ML-r2SCAN predicts that amorphous calcium-nickel-tellurium (27 at.% Ca, 21 at.% Ni and 52 at.% Te) (remark: a learned potential made the glass) has a formation energy of -0.6 eV/atom.
ML-r2SCAN predicts that the (210) surface of CaLaAgTe3 in Pnma has an ionization potential of 5.0 eV.
ML-r²SCAN+rVV10 predicts that monoclinic ordered AgTe0.5Se0.5 in Cm has a bulk modulus of 41 GPa.
ML-r²SCAN+rVV10 with HSE06 band edges gives P41212 Ti5Si4 (001)/Cmc21 Si2N2O (100) (remark: this method failed a lab check) an electron barrier of 3.5 eV.
ML-r2SCAN gives crystalline TaWN2 on amorphous Al2O3 (remark: a learned potential made the glass; this method failed a lab check) an effective work function of 4.8 eV.
ML-r²SCAN with HSE06 band edges predicts that Zr3Si2 on O-terminated diamond(001) (remark: this method failed a lab check) has an electron barrier of 3.2 eV.
ML-LDA gives tetragonal FeLuSi2V3 in P4/mmm a formation energy of -0.5 eV per atom.
ML-r2SCAN gives orthorhombic COSe in I212121 an electronic permittivity by r2SCAN of 3.5.